ML estimates for possibly hypothetical materials (not calculations).

With ML-r2SCAN+rVV10, we obtain for CaYAgTe8H10N14 (P-1) an estimated bandgap of 1.02 eV.
With ML-r2SCAN+rVV10, we obtain for CsLaSe4 (No. 59) (T/K = 300) a k_L (no isotope scattering) of 1.00 W m⁻¹ K⁻¹.
Calculations on a Li-for-Mg substitution (LiMg) in BaMgAs2O7 (No. 2) with ML-DD-RSH-CAM (remark: further charges may be stable) yield a (−/0) thermodynamic transition level above the valence band edge of 2.70 eV.
With ML-r²SCAN, we obtain for K2Rb3I5F30 (P-4m2) a hole effective mass m_p* of 17.6 m0.
With ML-r²SCAN, we obtain for Nd2Ta2O7Cl2 (No. 12) a bulk modulus K of 135 GPa.
With ML-r²SCAN, we obtain for melt-quenched amorphous 51.2TiO2·22Nb2O5·26.8GeO2 (remark: a learned potential made the glass) a static dielectric constant of 19.5.
Calculations on MnThSe3 (Cmcm) with ML-r²SCAN yield a hole effective mass m_p* of 0.62 m0.
Calculations on amorphous Al71Si29 oxide with ML-r2SCAN with HSE06's shift (remark: a learned potential made the glass; this method failed a lab check) yield an estimated optical band gap (Tauc) of 5.93 eV.
Calculations on Rh(111) on MgTiO3(10−14) (ilmenite structure) with ML-r2SCAN+rVV10 with HSE06 band edges yield an electron Schottky barrier of 1.54 eV.
Calculations on Tl2CaCdCl6 (No. 99) with ML-r2SCAN+rVV10 yield a CBM effective mass of 0.59 m0.
With ML-r2SCAN+rVV10 with HSE06 band edges, we obtain for Pnma NiGe(001) on R3c LiNbO3(11-20) (remark: this method failed a lab check) an electron Schottky barrier of 0.67 eV.
With ML-r2SCAN+U+rVV10, we obtain for KCuFe2Cl8 (No. 147) a hole effective mass m_p* of 13.2 m0.